Task: estimate the ML-r²SCAN+rVV10 with HSE06 band edges result for hexagonal boron nitride (0001) grown on tetragonal barium tungstate (001).
Answer: band offset VBM(BN) − VBM(BaWO$_{4}$) 1.46 eV

Q: What does ML-r²SCAN+rVV10 with HSE06 band edges give for rhombohedral ZnPdF$_{6}$(01-12) grown on rhombohedral bismuth ferrite (11-20)?
A: The band offset VBM(ZnPdF$_{6}$) − VBM(BiFeO$_{3}$) is -2.04 eV.

Task: estimate the ML-r²SCAN+rVV10 with HSE06 band edges result for hexagonal manganese telluride (11-20) grown on spinel silver molybdate (111), lattice match 2.
Answer: band offset VBM(MnTe) − VBM(Ag$_{2}$MoO$_{4}$) 1.59 eV

Q: What does ML-r²SCAN+rVV10 with HSE06 band edges give for orthorhombic scandium(III) telluride (001) grown on cubic gallium arsenide (100), lattice match 2?
A: The band offset VBM(Sc$_{2}$Te$_{3}$) − VBM(GaAs) is 0.15 eV.